README: all listed values are machine-learned estimates of what the stated method would give and should not be cited as calculations or measurements. Some random noise has been added.

For the Nᵢ–W_Si center in diamond cubic silicon (Fd-3m), the binding energy of the complex (neutral pair from neutral constituents, positive means attraction) at the surrogate HSE level of theory is 2.4 eV.
Surrogate HSE binding energy (positive if they attract) (between neutral defects) for a La–B defect pair (La$_{Si}$–B$_{Si}$) in Si: 1.16 eV.
As for As on Si's site next to interstitial Zn in diamond cubic Si (Fd-3m), the binding energy (positive if they attract) (between neutral defects) with surrogate HSE comes out at about 0.7 eV.
In this work, the sequential binding energy (energy with which the preformed neutral cluster holds one further neutral interstitial) for an extra Hf atom between lattice sites trapped by the dopant-decorated vacancy ZnV in Ge (germanium) at the surrogate HSE level is 3.1 eV.
The E_bind (neutral defects, energy cost of separating the pair) obtained with surrogate HSE for beryllium incorporated on the germanium sublattice adjacent to an interstitial niobium atom in zincblende SiGe (an ordered alloy) is 2.1 eV.
The surrogate HSE data give the binding energy (neutral pair from neutral constituents, > 0 is attractive) for substitutional Al complexed with substitutional Al (AlGe–AlGe) in Ge as -0.2 eV.
